# Neural-network predictions for real and hypothetical materials

We ran ML-r2SCAN meta-GGA on non-crystalline Al69B19P12 (remark: a learned potential made the glass; the modulus is about 15% above a fully relaxed glass's) and found that its Young's modulus is 100 GPa.
We ran ML-r2SCAN meta-GGA on non-crystalline Fe30Mo70 (remark: a learned potential made the glass; the modulus is about 15% above a fully relaxed glass's) and found that its Young's modulus is 158 GPa.